Estimated by a model fitted to DFT

Crystal	Space group	System	Method	Remark	Result
ZB InP	-	first-neighbour pair formed by Hf substituting for In and the Be_In substitutional defect	ML-HSE06	-	binding energy when E_F lies at the conduction band's bottom 0.29 eV
Si-I	-	complex formed by a substitutional vanadium impurity and interstitial nickel	ML-estimated hybrid DFT (HSE06)	shallow levels aren't counted	transition level above valence band (+1/0) 0.53 eV
zinc-blende GaP	-	Lu_Ga-O_P pair	estimated HSE06	-	fixed-charge binding energy for Lu_Ga(0) + O_P(0) → Lu_Ga–O_P(0) 0.97 eV
SiC	P63mc	Y migration by the vacancy mechanism, 4H, on Si's site, paired with a vacancy of Si, charge -2	surrogate r2SCAN	-	rate-limiting migration barrier 3.83 eV
HfZrO4	Pc	interstitial Sc diffusion, ordered ferroelectric, charge +3	ML-r2SCAN	-	energy barrier for diffusion (excluding formation) 2.38 eV
wurtzite GaN	P63mc	Te substituting for N next to a missing N atom	ML-HSE06	-	binding energy (positive if they attract) (between neutral defects) 1.76 eV
ferroelectric orthorhombic HfO2	-	nearest-neighbor pair of a tungsten atom occupying a hafnium site and hafnium replacing an oxygen atom	estimated HSE06	shallow levels aren't counted	E_C − ε(+8/+6) 4.23 eV
bulk 2H-MoS2	-	complex of the Fe_Mo substitutional defect and a single Mo vacancy at nearest-neighbour separation	ML-estimated HSE06	-	pair binding energy for a Fermi level at the conduction band's bottom 0.09 eV
InGaZnO4	P2/m	zinc vacancy beside barium in place of one gallium atom, an ordered alloy	ML-HSE06	shallow levels aren't counted	transition level above valence band (0/-1) 1.63 eV
bulk 2H-tungsten(IV) sulfide	-	interstitial vanadium diffusion, charge state 0	ML-r²SCAN	-	migration barrier 1.25 eV
2H-WSe2	-	Ti_W-Ti_W complex	ML-estimated HSE06	shallow levels aren't counted	(0/-1) level measured from the valence band maximum 0.1 eV
rhombohedral LaAlO3	R-3c	Sb on Al's site next to Zr on La's site	estimated HSE06	shallow levels aren't counted	transition level above valence band (+1/0) 4.68 eV
zinc-blende GaAs	F-43m	complex of a F_i interstitial and a Fe_i interstitial	surrogate HSE06	shallow levels aren't counted	transition level above valence band (0/-1) 1.08 eV
wurtzite ZnO	-	Li at an interstitial site directly beside a vacancy left by a missing Zn atom	ML-estimated HSE06	-	binding energy (positive if they attract) (Fermi level at mid-gap) 2.51 eV
GeO2	P42/mnm	interstitially diffusing Cr in charge state +3, rutile	ML-estimated r2SCAN	-	migration enthalpy 1.73 eV
zinc-blende ZnTe	-	one N atom in place of a host Te atom as a nearest neighbour of the Hf_Zn substitutional defect	ML-estimated HSE06	-	binding energy for E_F pinned at mid-gap 1.02 eV
diamond-cubic Ge	-	single Hf atom replacing Ge next to an extra H atom between lattice sites	ML-HSE06	-	binding energy (attraction positive) for Hf_Ge(0) + H_i(-1) → Hf_Ge–H_i(-1) 0.52 eV
c-BN	-	Hf-on-B substitution and C substituting for B side by side	estimated HSE06	shallow levels aren't counted	thermodynamic charge transition level (0/-1) from the valence band 5.28 eV
beta-Ga2O3	-	Nb occupying one Ga site paired with the Br_O substitutional defect at nearest-neighbour distance	ML-estimated HSE06	shallow levels aren't counted	ε(+2/+1) referenced to the valence band edge 3 eV
monoclinic ZrO2	P21/c	Ni at an interstitial site and Re occupying one Zr site on neighbouring sites	ML-predicted HSE06	shallow levels aren't counted	-2/-3 level, VBM-referenced 5.01 eV
CdTe	F-43m	Hf(Cd) diffusing via V(Cd) carrying total charge -1, zinc-blende	estimated r2SCAN	-	long-range migration barrier 1.41 eV
sapphire (Al2O3)	-	scandium in place of one aluminum atom beside oxygen on the aluminum site	ML-predicted HSE06	-	stabilization energy of the pair in O_Al(0) + Sc_Al(0) → O_Al–Sc_Al(0) 0.81 eV
cubic Sc2O3	Ia-3	C_Sc-Cr_i pair	estimated HSE06	-	pair binding energy (C_Sc(-3) + Cr_i(0) → C_Sc–Cr_i(-3)) 3.33 eV
rutile SnO2	P42/mnm	complex of the Sb-on-Sn substitution and Cu at an interstitial site at nearest-neighbour separation	ML-predicted HSE06	-	complex binding energy with E_F at the conduction band's bottom -0.29 eV
bixbyite Y2O3	-	C on Y's site next to interstitial N	estimated HSE06	shallow levels aren't counted	(+3/+2) level measured from the valence band maximum 1.52 eV
beta-Si3N4	-	Sc_Si substitution beside phosphorus on the silicon site	ML-predicted HSE06	-	complex binding energy, P_Si(-1) + Sc_Si(-1) → P_Si–Sc_Si(-2) -0.02 eV
bixbyite In2O3	-	+1 state of Cl_O + V_O complex	ML-estimated r2SCAN	-	long-range migration barrier 2.69 eV
Si2N2O	Cmc21	complex of O at a site normally held by N and Lu on the Si sublattice at nearest-neighbour separation	ML-estimated HSE06	-	binding energy (positive if they attract) (Lu_Si(-1) + O_N(-1) → Lu_Si–O_N(-2)) 0.47 eV
SiGe, ordered as zinc blende (the real alloy is random)	-	first-neighbour pair formed by the Ag-on-Si substitution and one B atom in place of a host Si atom	ML-estimated HSE06	shallow levels aren't counted	thermodynamic -2/-3 level above the valence band 1.07 eV
hafnon, HfSiO4	-	I_O + V_O complex [+1]	estimated r2SCAN	-	migration energy 4.45 eV
C	Fd-3m	substitutional O on the C sublattice diffusing with a C vacancy [-1], diamond-cubic	ML-estimated r2SCAN	-	migration barrier 5.48 eV
zinc-blende ZnS	-	interstitial Cl beside a Mg atom occupying a Zn site	estimated HSE06	-	binding energy (positive if they attract) (between neutral defects) 0.33 eV